an ML model of a dielectric-dependent hybrid with spin–orbit coupling predicts that Ba0.5Pb0.5TiO3/SrHf0.25Sn0.75O3 on SrTiO3(001) (remark: this method failed a lab check) has a conduction band offset of SrHf₀.₂₅Sn₀.₇₅O₃ with respect to Ba₀.₅Pb₀.₅TiO₃ of 1.6 eV. ML-r2SCAN+rVV10 gives CsC₃N₃Se₃ [C2/c] a mh* of 2.8 m0. ML-DD-RSH-CAM with spin-orbit coupling gives Cu₃ScO₆ [C2/c] an estimated bandgap of 2.0 eV. an ML model of a dielectric-dependent hybrid with spin–orbit coupling gives the SrZr₀.₂₅Hf₀.₇₅O₃/Ba₀.₅Pb₀.₅HfO₃ heterojunction, (001) orientation, at the in-plane lattice constant of SrTiO₃ (remark: this method failed a lab check) a valence band offset of SrZr₀.₂₅Hf₀.₇₅O₃ with respect to Ba₀.₅Pb₀.₅HfO₃ of -0.9 eV. ML-r²SCAN gives crystalline Cr3Ru on amorphous Al2O3 (remark: a learned potential made the glass; this method failed a lab check) an eWF of 4.4 eV. an ML model of a learned potential predicts that amorphous As44Sb11Se23Te22 has a mass density of 5.0 g/cm³. ML-r2SCAN+rVV10 gives single-layer ZrNCl contacted by Cd(0001) an unrelaxed work of adhesion of 0.4 J m-2. ML-r2SCAN+rVV10 gives Pm-3n V3Sn(110) on P-4m2 InGaP2(100) [zincblende (110)] (remark: this method failed a lab check) a work per unit area to separate the interface into two free surfaces of 3.9 J m-2. ML-r2SCAN+rVV10 predicts that Ca₄HfAs₄ [P4̄3n] (temperature: 300) has an average LTC at 300 K excluding isotope scattering, from r2SCAN Boltzmann transport calculations of 2.1 W/m·K. ML-r²SCAN predicts that ScMnFe₂C [P4/mmm] has a plasma frequency of 2.7 eV. ML-r²SCAN gives a-SiO₂/a-HfO₂ (oxide layer: 75% Nd + 25% Rb) (remark: a learned potential made the glass; this method failed a lab check; the HfO2 is largely crystalline) a ΔVT of -0.96 V. ML-r²SCAN predicts that Ti at infinite dilution in rhenium (Re) [P6₃/mmc] has a dissolution energy from the elemental solute of -0.5 eV. ML-r2SCAN with HSE06's shift predicts that silicon-tellurium-sulfur glass (43 at.% Si, 36 at.% Te and 21 at.% S) (remark: a learned potential made the glass; this method failed a lab check) has an estimated optical gap E_opt from Tauc extrapolation of 1.5 eV. ML-r2SCAN+rVV10 predicts that the (131) surface of C14H15N3O4S [P-1] has an ionisation energy of 5.5 eV. ML-r²SCAN gives a MnTa₄S₈(0001) slab [P6₃/mmc] a workfunction of 4.2 eV. ML-r²SCAN predicts that Tl₃Mg₂US₆ [C2/m] has an electron effective mass of 5 m0.